Surrogate-model predictions for real and hypothetical materials.

[ML-r²SCAN] Zr-Rh-Ga compound ZrRhGa2 (space group P21/c, No. 14): ρλ product along the least favorable axis = 43 ×10⁻¹⁶ Ω m²
[ML-r²SCAN] ordered LaGa3.5Al0.5 (space group P-4m2, No. 115): total density of states (TDOS) at EF = 0.37 per eV per atom
[ML-r2SCAN+rVV10] calcium lead iodide Ca5PbI12 (space group C2/m, No. 12): density of states effective mass for electrons = 1.9 m_e
[ML-r2SCAN+rVV10] Ca-Bi compound Ca4Bi3 (space group I-43d, No. 220): elastic anisotropy (universal index) = 0.4
[ML-r2SCAN+rVV10] PdCs2I2Br4 (space group I4/mmm, No. 139): Poisson's ratio σ = 0.29
[ML-r²SCAN] Cs3MoO8 (space group I-42m, No. 121): maximum longitudinal piezoelectric strain coefficient = 7 pC/N
[ML-r2SCAN with HSE06 band edges] Ge(111) covered by YCo5 (remark: this method failed a lab check): φBp = 0.2 eV
[ML-r2SCAN+rVV10] Rh(001) on La2SiO5(−101) (X1 oxyorthosilicate structure): interfacial distance = 1.8 Å